Surrogate-model predictions

With ML-predicted hybrid DFT (HSE06), we obtain for Br on O's site next to Mg on Hf's site in HfO2 [Pca21] (remark: shallow levels aren't counted) a (3+/1+) transition level above the valence band of 0.84 eV.

With estimated hybrid DFT (HSE06), we obtain for the (Liᵢ–Liᵢ) defect complex in alpha-quartz SiO₂ [#154] an E_bind (EF at the VBM, isolated defects minus complex) of -1.17 eV.

Calculations on the (Ca_Al–Re_Al) defect complex in α-Al₂O₃ [#167] with ML-hybrid DFT (HSE06) (remark: shallow levels aren't counted) yield a (1+/0) donor level below the conduction band of 4.74 eV.

Calculations on interstitial N diffusion in tetragonal SrTiO₃ (q = -3) with surrogate hybrid DFT (HSE06) yield a migration barrier of 1.62 eV.